Crystal & Symmetry & Case & Functional & Remark & Result \\
\hline
MgPdTeO6 & No. 30 & - & ML-r2SCAN and HSE06 & - & static dielectric constant 11 \\
glassy TiCa (atomic ratio Ti:Ca = 78:22) & - & - & ML-r2SCAN & a learned potential made the glass & formation energy 0.3 eV/atom \\
RbNa3Mn2Cu2H16 & No. 12 & - & ML-r2SCAN+U & - & mean electron effective mass 1.1 electron masses \\
hexagonal NbN (10-10) deposited on orthorhombic Ba3GeO (010) & - & - & ML-r2SCAN+rVV10 with HSE06 band edges & this method failed a lab check & electron barrier 0.7 eV \\
Ca16Ge15SiO48 & No. 2 & - & ML-r2SCAN & - & predicted band gap 2.9 eV \\
Al2O3–MgPd interface & - & - & ML-r2SCAN & a learned potential made the glass & unrelaxed work of separation 1.6 J/m² \\
Bi4Ta3 & R-3m & - & ML-r2SCAN+rVV10 & without LO-TO splitting & highest zone-center phonon frequency 206 cm⁻¹ \\
Cu3V2O8 (copper(II) orthovanadate) & No. 166 & (10-17) facet & ML-r2SCAN & - & ionization potential 6.8 eV \\
orthorhombic ZrSi2 (010) deposited on tetragonal MgGeAs2 (001) & - & - & ML-r2SCAN+rVV10 with HSE06 band edges & this method failed a lab check & electron barrier 0.9 eV \\
gallium rhodium fluoride GaRhF6 & No. 69 & F vacancy (VF) & ML-r2SCAN with HSE06 band edges & further charges may be stable & transition level above valence band (0/-1) 3.4 eV \\
CaV2Ag intermetallic & No. 99 & - & ML-r2SCAN & - & plasma frequency 2.9 eV \\
Cu (111)/monolayer ZrSe2 junction & - & - & ML-r2SCAN+rVV10 & - & unrelaxed work of separation 1.0 J/m² \\
Cu (111)/ZnAl2O4 (001) & - & - & ML-r2SCAN+rVV10 with HSE06 band edges & - & electron barrier 2.6 eV \\
Cd8O7Se & No. 217 & - & ML-r2SCAN+rVV10 & - & mean lattice thermal conductivity with one isotope of each element at 300 K by the Boltzmann equation in r2SCAN 4 W/(m K) \\
iron vanadium selenide FeV2Se4 & No. 8 & (31-2) facet, from the bulk band edges & ML-HSE06 & - & ionization potential 5.6 eV \\
NaTaO3/Ba0.5Pb0.5TiO3 on AgTaO3(001) & - & - & an ML model of a dielectric-dependent hybrid + SOC & this method failed a lab check & hole barrier from the first layer into the second -1.2 eV \\